Machine-learning estimates, not calculations

ML-r2SCAN+rVV10 predicts that Mn5Ge3(10-10) on top of NbSe3(001) has a work of interfacial separation of 1.21 J/m². ML-r2SCAN+rVV10 gives ScSb(100) on top of PtAl(110) a work of interfacial separation of 1.9 J/m². ML-r2SCAN+rVV10 predicts that BaSnO3(110) on top of ThO2(110) has a work of interfacial separation of 1.52 J/m². ML-r2SCAN+rVV10 predicts that Ta(110) on top of LaPt2(111) has a work of interfacial separation of 3.44 J/m². ML-r2SCAN+rVV10 predicts that Fm-3m ZrC(100) on Pm-3n V3Si(100) has a work of interfacial separation of 3.41 J/m². ML-r2SCAN+rVV10 gives Fm-3m Ag(100) on P42/mnm NiF2(101) (remark: this method failed a lab check: work of separation) a work of interfacial separation of 0.71 J/m². ML-r2SCAN+rVV10 gives PtGe2(110) on top of ZrAl3(001) a work of interfacial separation of 2.06 J/m². ML-r2SCAN+rVV10 gives BiSe2(100) on top of PbClF(001) a work of interfacial separation of 0.24 J/m². ML-r2SCAN+rVV10 predicts that Cu(111) on YTaO4(−111) (M′-fergusonite structure) (remark: this method failed a lab check: a work of adhesion's change between two substrates) has a work of separation (WoS) of 0.74 J/m². ML-r2SCAN+rVV10 gives NiAl(111) on top of YB4(100) a work of interfacial separation of 3.23 J/m². ML-r2SCAN+rVV10 predicts that R-3m NaHF2(01-12) on Fm-3m NaF(100) has a work of interfacial separation of 0.41 J/m². ML-r2SCAN+rVV10 gives Ba2ZnN2(001) on top of FeP2(101) a work of interfacial separation of 1.35 J/m².